{"formula": "Pd3Ni21Ca8C8", "sg": "Pm-3m", "xc": "ML-DFT (r2SCAN)", "d ln M/d ln V": 3.77}
{"formula": "Al2BiS4", "sg": "P4/nnc", "case": "at 300 kelvin", "xc": "ML-r2SCAN+rVV10", "upper cut-off frequency enclosing 50% of the integrated spectral thermal conductivity κ(ω) [cm⁻¹]": 35.8}
{"formula": "Al3BiBa2O8", "sg": "P21", "xc": "ML-r2SCAN+U and HSE06", "(e_31,f²/ε)_max [GPa]": 3.86}
{"formula": "Ti6GeSb2", "sg": "P-62m", "xc": "ML-DFT (r2SCAN)", "ratio of absorption cross-section to particle volume for a small sphere suspended in water at wavelengths of 400 to 700 nm [μm²/μm³]": 15.6}
{"formula": "Ca3Ta2N4", "sg": "P-3m1", "case": "neutral N vacancy", "xc": "ML-DFT (r2SCAN)", "change in total cell magnetization due to one vacancy [Bohr magnetons]": 0.001}
{"formula": "Zr2Sc2Sr", "sg": "P4/mbm", "xc": "ML-DFT (r2SCAN)", "total magnetic moment per atom [Bohr magnetons per atom]": 0.001}
{"formula": "Ta3RuNa4O8", "sg": "P-3m1", "xc": "ML-DFT (r2SCAN)", "L*": 54.6}
{"formula": "Ca2Si3Ge8IrPd4", "sg": "Cmcm", "xc": "ML-DFT (r2SCAN)", "real part of the dielectric function at 633 nm": 2.5}